Learned estimates of DFT results (not first-principles results)

compound, method, interfacial energy [J m-2]
FeNi/AlN (0001), ML-r2SCAN, 3.5
Rh2Si on AlGaN2(000-1), ML-r2SCAN, 2.2
Au3Cu/CdSe (10-10), ML-r2SCAN, 0.7
Ni3Sn4/GaP (001), ML-r2SCAN, 0.9
ScIr2/Si (001), ML-r2SCAN, -0.4
Nb3Ga/4H-SiC (0001), ML-r2SCAN, 1.5
ZrGe2/CdS (0001), ML-r2SCAN, -0.9
RhAs on InGaAs2(001), ML-r2SCAN, 0.8
TaRh3 on ZnTe(110), ML-r2SCAN, 1.1
TaCr2/GaN (000-1), ML-r2SCAN, 1.4
RuGa on InAs(001), ML-r2SCAN, 0.8
YAu/ZnS (001), ML-r2SCAN, -1.3
YB2/InAs (001), ML-r2SCAN, 0.2
HfB2 on N-terminated diamond(110), ML-r2SCAN, 5.1
Gd5Si3/diamond (001), ML-r2SCAN, 3.5
ScPd2Ga/Si (111), ML-r2SCAN, 0.2
Ta/AlAs (001), ML-r2SCAN, 0.8
AuGa2 on N-terminated diamond(111), ML-r2SCAN, 4.2
Ti4P3/AlP (001), ML-r2SCAN, 1.1
Mo2N on AlSb(110), ML-r2SCAN, 0.9
GdB6 on CdTe(001), ML-r2SCAN, 0.6
MgIr2 on AlGaN2(000-1), ML-r2SCAN, 1.6
Ti3Rh5/AlGaSb2 (110), ML-r2SCAN, 0.4
YAg on AlN(10-10), ML-r2SCAN, 1.0